BaGe3Sr2O8(OH)2 [P1]; ML-r2SCAN+U; κL,min 1.02 W/(m·K)
KAuPSe2S [C2/m]; ML-r2SCAN+rVV10 shifted to the HSE06 gap; long-wavelength refractive index 2.47